All values below are estimates from a machine-learned model of what the named method would give, not calculations or measurements. Some random noise has been added.

Q: What is the ML-estimated HSE06 binding energy of the complex (neutral defects, isolated defects minus complex) for a V$_{Ga}$-Pt$_{Ga}$ pair in zincblende gallium arsenide? A: 0.1 eV.
The ML-estimated HSE06 value of the binding energy of the complex (> 0 is attractive) for neutral defects for a vanadium-on-beryllium substitution next to a beryllium vacancy in wurtzite BeO (P6₃mc, No. 186) is 7.42 eV.
As for P on O's site next to Pt on Si's site in Si2N2O (Cmc21), the binding energy of the complex (energy cost of separating the pair) for neutral pair from neutral constituents with ML-estimated HSE06 comes out at about 3.4 eV.
In ML-estimated r2SCAN, the relaxed work of adhesion associated with In(101) in contact with orthorhombic perovskite-structured YAlO₃(100) across an interface containing 2.6e14 atoms/cm² of H (remark: not checked against measurements) is 0.5 J/m2.
ML-estimated HSE06 puts the E_bind for neutral defects (positive = bound) for the silicon-tantalum pair (Si_As–Taᵢ) in aluminum arsenide at 2.61 eV.
In this work, the segregation energy (energy change on moving the dopant from inside the semiconductor to its most stable interface site) for a single Ni interstitial at an interface site in the ZrVSi/Si(110) stack (remark: an idealized interface) at the ML-estimated r2SCAN level is -1.41 eV.
The entry for the Ga(010)/FeB-structured TiSi(001) interface with 11.0 atoms/nm² of C (remark: this method has passed no lab check, and failed one on pairs that react) records the ML-estimated r2SCAN+rVV10 relaxed separation energy per unit area as 1.6 J/m2.
Result for Bi on As's site next to C on In's site in CuAu-I ordered InGaAs2 (P-4m2, an ordered alloy), ML-estimated HSE06 level, binding energy of the complex (> 0 is attractive) for neutral defects: 0.8 eV.
The table lists the ML-estimated HSE06 binding energy E_b (neutral pair from neutral constituents, energy cost of separating the pair) for a vacancy of Cu next to Sc on Cu's site in Cu2O (Pn-3m) as 3.34 eV.
ML-estimated r2SCAN+rVV10 | Cr(110) on TiSi-ended Mn5Si3-structured Ti₅Si₃(10-11) with H at 0.55 monolayer coverage between them (remark: this method has passed no lab check, and failed one on pairs that react) | relaxed separation energy per unit area | 2.85 J/m2
The ML-estimated r2SCAN+rVV10 number for the work of adhesion (energy per area to part the interface into relaxed surfaces, leaving the impurity where the energy is lower) of the interface between Pb(001) and ζ-Fe2N-structured Mo₂C(101) containing Cl at an areal density of 8.6 nm^-2 (remark: this method has passed no lab check, and failed one on pairs that react) is 0.3 J/m2.
For the vacancy-dopant cluster Bi2MgV in diamond-cubic germanium, we find the ML-estimated HSE06 overall cluster binding energy (all species neutral, positive when more stable than the fully separated parts) to be 5.1 eV.
With exchange and correlation described by ML-estimated HSE06, the interstitial trapping energy (energy before capture minus energy after, neutral charge states throughout) for the defect in diamond cubic Si made by adding the Sc_i defect to a monovacancy with three As substituted in its first shell is about 2.9 eV.
For the binding energy (positive if they attract) (between neutral defects) of the Cd-Cr pair (CdGe–CrGe) in zinc-blende SiGe (ordered alloy structure), ML-estimated HSE06 yields 0.85 eV.
The short answer is that the ML-estimated HSE06 sequential binding energy (energy with which the preformed neutral cluster holds one further neutral interstitial) for the vacancy-centred Be2V cluster in diamond cubic Si (Fd-3m) with an interstitial W atom attached is 2.8 eV.
If ML-estimated r2SCAN+rVV10 is used for In(101)/HfO₂(-111) (baddeleyite type) with N at a dose of 5.3e14 cm^-2 between film and substrate (remark: this method failed a lab check: a work of adhesion's change between two substrates), the resulting separation energy per unit area (after relaxation, impurity kept on the side that minimizes the energy) is 0.96 J/m2.
Method: ML-estimated HSE06; property: E_b (neutral pair from neutral constituents, energy released on pairing); structure: vanadium in an interstitial position paired with a substitutional silver dopant in diamond cubic Si (Fd-3m); value: 1.8 eV.
